Machine-learning estimates for materials that may not exist (not first-principles results):

Within ML-DFT (r2SCAN), RbNiF3 (Pm-3m) is found to have an average LO phonon energy of 48 meV.

KBr (Pm-3m) was studied in ML-r2SCAN+rVV10 and r2SCAN, where its average LO phonon energy equals 19 meV.

Within ML-DFT (r2SCAN), LuLaO3 (R-3) is found to have an average LO phonon energy of 65 meV.

LiInP2O7 (P21) was studied in ML-DFT (r2SCAN), where its average LO phonon energy equals 68 meV.

Within ML-DFT (r2SCAN), Zr2CdO5 (Cmc2_1) is found to have an average LO phonon energy of 70 meV.

Within ML-DFT (r2SCAN), ZnSrO2 (Pmn2_1) is found to have an average LO phonon energy of 56 meV.

YFeS3 (P63cm) was studied in ML-DFT (r2SCAN), where its average LO phonon energy equals 34 meV.

Within ML-r2SCAN+rVV10 and r2SCAN, BaSe2F10 (C2/c) is found to have an average LO phonon energy of 40 meV.

GaSb2 (C2/c) was studied in ML-DFT (r2SCAN), where its average LO phonon energy equals 18 meV.

Within ML-DFT (r2SCAN), PbBaF4 (P4/mmm) is found to have an average LO phonon energy of 41 meV.

Rb2U3O14Te2 (P-1) was studied in ML-DFT (r2SCAN), where its average LO phonon energy equals 42 meV.

In2ZnOS3 (P1) was studied in ML-DFT (r2SCAN), where its average LO phonon energy equals 39 meV.

CdSrO2 (R-3m) was studied in ML-DFT (r2SCAN), where its average LO phonon energy equals 55 meV.

Within ML-DFT (r2SCAN), CaZnO2 (Pnma) is found to have an average LO phonon energy of 60 meV.

ScAgO2 (C2/m) was studied in ML-DFT (r2SCAN), where its average LO phonon energy equals 69 meV.

Within ML-r2SCAN+rVV10 and r2SCAN, Np3F8 (P2_1/c) is found to have an average LO phonon energy of 42 meV.

Within ML-r2SCAN+rVV10 and r2SCAN, Sc2SeS2 (R-3m) is found to have an average LO phonon energy of 41 meV.

SbMoO4Cl (C2/m) was studied in ML-DFT (r2SCAN), where its average LO phonon energy equals 40 meV.

In2Ba3O6 (Pmc2_1) was studied in ML-DFT (r2SCAN), where its average LO phonon energy equals 48 meV.

Gd(HF)(BF4)2F (P21/m) was studied in ML-DFT (r2SCAN), where its average LO phonon energy equals 57 meV.

Within ML-DFT (r2SCAN), Fe2IrO4(SbO3) (P21) is found to have an average LO phonon energy of 58 meV.

Within ML-DFT (r2SCAN), V2LiCsSi4O12 (C2/m) is found to have an average LO phonon energy of 61 meV.

Ga4K5Si4O16Br (I-4) was studied in ML-DFT (r2SCAN), where its average LO phonon energy equals 44 meV.

BeSr2N2 (I4/mmm) was studied in ML-DFT (r2SCAN), where its average LO phonon energy equals 48 meV.